Machine-learning estimates for real and hypothetical materials:

According to ML-HSE06 + SOC, the junction between GaP0.375As0.625 and Al0.6875In0.3125P, pseudomorphic on GaAs0.9375P0.0625(001) (remark: this method failed a lab check) has a valence band lineup (GaAs0.625P0.375 measured from In0.3125Al0.6875P) of 0.70 eV. At the ML-HSE06 + SOC level, the junction between In0.3125Ga0.6875As0.5625Sb0.4375 and Al0.9375In0.0625As, pseudomorphic on Al0.5625Ga0.4375As0.25Sb0.75(001) (remark: this method failed a lab check) shows a valence band lineup (In0.3125Ga0.6875As0.5625Sb0.4375 measured from In0.0625Al0.9375As) of 0.62 eV. According to ML-HSE06 + SOC, the junction between AlAs and Al0.125Ga0.875As0.4375P0.5625, pseudomorphic on Al0.4375Ga0.5625P(001) (remark: this method failed a lab check) has a valence band lineup (AlAs measured from Al0.125Ga0.875As0.4375P0.5625) of -0.16 eV. According to ML-HSE06 + SOC, the junction between In0.8125Ga0.1875As0.6875Sb0.3125 and In0.4375Al0.4375Ga0.125As0.3125P0.6875, pseudomorphic on InP(001) (remark: this method failed a lab check) has a valence band lineup (In0.8125Ga0.1875As0.6875Sb0.3125 measured from In0.4375Al0.4375Ga0.125As0.3125P0.6875) of 0.87 eV. At the ML-HSE06 + SOC level, the junction between Ga0.25In0.75As and In0.8125Ga0.1875As0.5P0.5, pseudomorphic on InAs(001) (remark: this method failed a lab check) shows a valence band lineup (In0.75Ga0.25As measured from In0.8125Ga0.1875As0.5P0.5) of 0.11 eV. At the ML-HSE06 + SOC level, the junction between Hg0.3125Zn0.6875S0.125Se0.875 and Ga0.25In0.75As, pseudomorphic on InP(110) (remark: this method failed a lab check) shows a valence band lineup (Hg0.3125Zn0.6875S0.125Se0.875 measured from In0.75Ga0.25As) of -0.69 eV. According to ML-HSE06 + SOC, the junction between In0.625Al0.0625Ga0.3125As and Hg0.375Mg0.625S0.4375Se0.5625, pseudomorphic on GaAs(110) (remark: this method failed a lab check) has a valence band lineup (In0.625Al0.0625Ga0.3125As measured from Hg0.375Mg0.625S0.4375Se0.5625) of 1.27 eV. According to ML-HSE06 + SOC, the junction between Ga0.4375In0.5625P and Sn0.0625Ge0.9375, pseudomorphic on Ge(001) (remark: this method failed a lab check) has a valence band lineup (In0.5625Ga0.4375P measured from Ge0.9375Sn0.0625) of -1.07 eV. According to ML-HSE06 + SOC, the junction between CdTe0.9375Se0.0625 and InSb, pseudomorphic on CdTe(110) (remark: this method failed a lab check) has a valence band lineup (CdSe0.0625Te0.9375 measured from InSb) of -0.74 eV. According to ML-HSE06 + SOC, the junction between In0.1875Al0.125Ga0.6875As and Cd0.625Zn0.375S, pseudomorphic on GaAs(001) (remark: this method failed a lab check) has a valence band lineup (In0.1875Al0.125Ga0.6875As measured from Zn0.375Cd0.625S) of 1.48 eV. According to ML-HSE06 + SOC, the junction between Ge and Ga0.625Al0.375P, pseudomorphic on Ge(110) (remark: this method failed a lab check) has a valence band lineup (Ge measured from Al0.375Ga0.625P) of 1.16 eV. At the ML-HSE06 + SOC level, the junction between Ga0.125In0.875As and In0.625Al0.375P0.6875Sb0.3125, pseudomorphic on InAs(001) (remark: this method failed a lab check) shows a valence band lineup (In0.875Ga0.125As measured from In0.625Al0.375P0.6875Sb0.3125) of -0.04 eV. According to ML-HSE06 + SOC, the junction between InAs and In0.625Al0.25Ga0.125As, pseudomorphic on In0.75Al0.25As(001) (remark: this method failed a lab check) has a valence band lineup (InAs measured from In0.625Al0.25Ga0.125As) of 0.17 eV. According to ML-HSE06 + SOC, the junction between Ga0.9375In0.0625As and GaAs, pseudomorphic on InP(001) (remark: this method failed a lab check) has a valence band lineup (In0.0625Ga0.9375As measured from GaAs) of -0.01 eV. According to ML-HSE06 + SOC, the junction between In0.5625Al0.25Ga0.1875As and InP0.6875As0.3125, pseudomorphic on InP(001) (remark: this method failed a lab check) has a valence band lineup (In0.5625Al0.25Ga0.1875As measured from InAs0.3125P0.6875) of 0.11 eV. According to ML-HSE06 + SOC, the junction between In0.25Ga0.75As0.25Sb0.75 and GaSb0.6875As0.3125, pseudomorphic on InP(001) (remark: this method failed a lab check) has a valence band lineup (In0.25Ga0.75As0.25Sb0.75 measured from GaAs0.3125Sb0.6875) of 0.16 eV.